Approximate values from a learned model for materials that may not exist (not calculations):

Task: estimate the ML-r2SCAN result for Fr2ZnCuF6 [P-3m1].
Answer: hole effective mass 25.9 m_0